Rough figures, taken from calculations and perturbed at random.

Approximate PBE0 predicts the E$_{b}$ for (C$_\text{B}$-Vac$_\text{B}$)$^{0}$ formed from C$_\text{B}^{+1}$ + Vac$_\text{B}^{-1}$ (isolated defects minus complex) for C on B's site next to a vacancy of B in h-BN (P63/mmc) (remark: v_B can rearrange into a lower defect) to be about 1.7 eV.
Checked the approximate HSE E$_{b}$ for (F$_\text{O}$-Vac$_\text{Al}$)$^{0}$ formed from F$_\text{O}^{+1}$ + Vac$_\text{Al}^{-1}$ (isolated defects minus complex) for the fluorine-vacancy pair (F$_\text{O}$–Vac$_\text{Al}$) in corundum (alumina) (remark: v_Al can rearrange into a lower defect) and got about 1.6 eV.
For the carbon-gallium pair (C$_\text{N}$–Ga$_\text{i}$) in wurtzite gallium nitride, the E$_{b}$ for (C$_\text{N}$-Ga$_\text{i}$)$^{+2}$ formed from C$_\text{N}^{-1}$ + Ga$_\text{i}^{+3}$ (isolated defects minus complex) at the approximate HSE level of theory is 2.34 eV.
Q: What is the approximate r²SCAN E$_{b}$ for (Ga$_\text{As}$-Si$_\text{As}$)$^{-2}$ formed from Ga$_\text{As}^{-1}$ + Si$_\text{As}^{-1}$ (isolated defects minus complex) for Ga on As's site next to Si on As's site in zinc-blende GaAs (F-43m)? A: about -0.01 eV.
We report the approximate HSE E$_{b}$ for (Mg$_\text{Hf}$-Sc$_\text{Hf}$)$^{+1}$ formed from Mg$_\text{Hf}^{+1}$ + Sc$_\text{Hf}^{0}$ (isolated defects minus complex) for the magnesium-scandium pair (Mg$_\text{Hf}$–Sc$_\text{Hf}$) in HZO (HfZrO$_{4}$) (#7, ordered alloy) (remark: the host may rearrange around Mg_Hf–Sc_Hf(+1); the host may rearrange around Mg_Hf(+1); a lower state of Mg_Hf(+1) may be missing) as about 1.10 eV.
Property: E$_{b}$ for (Al$_\text{Si}$-Au$_\text{Si}$)$^{+1}$ formed from Al$_\text{Si}^{-1}$ + Au$_\text{Si}^{+1}$ + h⁺ (isolated defects minus complex); system: the aluminum-gold pair (Al$_\text{Si}$–Au$_\text{Si}$) in diamond cubic silicon (#227); approximate HSE value: about 1.05 eV.
For reference, the approximate PBE0 E$_{b}$ for (C$_\text{O}$-C$_\text{O}$)$^{+6}$ formed from C$_\text{O}^{+2}$ + C$_\text{O}^{+4}$ (isolated defects minus complex) for C on O's site next to C on O's site in bixbyite In2O3 (Ia-3) (remark: C_O–C_O(+6) may not be converged; the host may rearrange around C_O(+4); a level of C_O–C_O may be missing) is about -0.4 eV.
When the arsenic-silicon pair (As$_\text{Ge}$–Si$_\text{Ge}$) in argutite (germanium dioxide) is treated with approximate HSE, the E$_{b}$ for E$_{F}$ at midgap (isolated defects minus complex) is about 0.6 eV.
